Compound & Symmetry & Case & Method & Ionization potential [eV] \\
\hline
Be$_{3}$Zn$_{9}$P$_{4}$N$_{4}$ & P1, no. 1 & (110) facet & ML-r2SCAN & 4.63 \\
Yb$_{3}$O$_{3}$(BO$_{3}$) & Cmc2$_{1}$, no. 36 & (110) facet & ML-r2SCAN & 5.23 \\
CuC$_{3}$N$_{2}$H$_{4}$Cl$_{3}$ & P$\bar{1}$, no. 2 & (001) facet & ML-r2SCAN & 6.37 \\
Pa$_{2}$VS$_{6}$ & P2$_{1}$/c, no. 14 & (010) facet & ML-r2SCAN & 5.54 \\
Ra$_{4}$Bi$_{2}$O$_{9}$ & P$\bar{1}$, no. 2 & (02$\bar{1}$) facet & ML-r2SCAN & 4.08 \\
Li$_{2}$AgO$_{2}$ & Immm, no. 71 & (010) facet & ML-r2SCAN & 4.77 \\
Fr$_{4}$Mn$_{7}$Sn$_{6}$Sb$_{10}$ & R3c, no. 161 & (11$\bar{2}$0) facet & ML-r2SCAN & 3.81 \\
strontium cyanamide (SrCN$_{2}$) & R$\bar{3}$m, no. 166 & (01$\bar{1}$2) facet & ML-r2SCAN & 4.48 \\